ML estimates for real and hypothetical materials (not simulated directly).

intermetallic Zr$_6$Fe$_5$Pt (Immm) | ML-r²SCAN | interband ε2 (2 eV): 20.0
intermetallic La$_3$RuZn$_3$Ga$_2$ (P$\bar{6}$2m) | ML-r²SCAN | interband ε2 (2 eV): 22.0
VPt12Co3 (P4/mmm) | ML-r²SCAN | interband ε2 (2 eV): 32.8
copper gold germanide (Cu$_2$AuGe) (Pmm2) | ML-r²SCAN | interband ε2 (2 eV): 16.4
strontium cobalt rhodium arsenide (SrCoRhAs$_2$) (Imm2) | ML-r²SCAN | interband ε2 (2 eV): 13.8
intermetallic Hf$_6$ZrAl (Amm2) | ML-r²SCAN | interband ε2 (2 eV): 22.6
Ba2Sr2NiCu4Ga (P21/m) | ML-r²SCAN | interband ε2 (2 eV): 11.4
hafnium germanide (HfGe$_2$) (Cmcm) | ML-r²SCAN | interband ε2 (2 eV): 26.9
Mg$_2$InSi$_4$Ge$_3$ (P$\bar{4}$m2) | ML-r²SCAN | interband ε2 (2 eV): 19.5
intermetallic Y$_3$In$_{11}$ (Immm) | ML-r²SCAN | interband ε2 (2 eV): 27.9
intermetallic RuPdAu$_2$ (P4/mmm) | ML-r²SCAN | interband ε2 (2 eV): 22.4
intermetallic Sc$_3$IrZn$_8$ (R3m) | ML-r²SCAN | interband ε2 (2 eV): 19.7